Crystal  Space group  Case  Theory  Diffusion barrier [eV]
MgSb2F12  P-1  Mg migration by the interstitial mechanism, charge: 2, path: the easiest  ML-r2SCAN+rVV10 on a learned potential's paths  1.84
Cu3SbC  Pm-3m  C migration by the interstitial mechanism, path: the easiest  ML-r2SCAN on a learned potential's paths  0.98
Ru₂Al₃Si  Fd3̄m, No. 227  Al interstitial migration, path: the easiest  ML-r2SCAN on a learned potential's paths  1.00
GaGeSi2N5  P21/c  Ge migration by the vacancy mechanism, charge: 2, path: the easiest  ML-HSE06 on a learned potential's paths  2.34
VCoSb  F4̄3m, No. 216  vanadium vacancy migration, path: the easiest  ML-r2SCAN on a learned potential's paths  1.83
BaCrO₃  R3m, No. 160  O vacancy migration, ion charge: -2, path: the easiest  ML-HSE06 on a learned potential's paths  0.64
Ba₅As₄O₁₅  P4̄m2, No. 115  Ba vacancy migration, ion charge: 2, path: the easiest  ML-r2SCAN on a learned potential's paths  0.96
CaSnSe2  Cmcm  Se migration by the vacancy mechanism, charge: 2, path: the easiest  ML-HSE06 on a learned potential's paths  0.87